Estimates, from a fitted model

ML-estimated elastic constant c44 [GPa]:
Nb0.39W0.61 (Im-3m) | 97
Ca0.4Eu0.6 | 14.4
Ba2Ho2NbO12Sc3 | 77
Sn1.56Ge0.44O4 | 87
Al0.8Co5.72Au0.6W0.88 (Pm-3m, no. 221) | 130
Al8C6Ge3Ti3 | 103
Ba0.26Sr0.74 | 9.3
NiC | 106